Surrogate-model predictions

With surrogate HSE, we obtain for Hf on Si's site next to Na on Si's site in β-Si3N4 (P63/m) (remark: shallow levels aren't counted) a transition level above valence band (0/-1) of 0.93 eV.

Calculations on a pair made of a Sb-for-Zn substitution and a P-for-Zn substitution (SbZn–PZn) in GaInO4Zn (P2/m) (modeled as an ordered alloy) with ML-predicted HSE (remark: shallow levels aren't counted) yield a transition level above valence band (+2/+1) of 2.9 eV.